Estimates, from a fitted model

ML-estimated Debye temperature Θ_D [kelvin]:
GaZnDy (space group P6_3mc) | 344
IrB4 | 557
B4.2W0.5S0.5 | 842
HgNa2GeSSe3 | 178
GaNa3K6Sb4 | 187
Tb2Al6Si4Sn | 375
FeIn2 | 261
CuSi2Pt | 349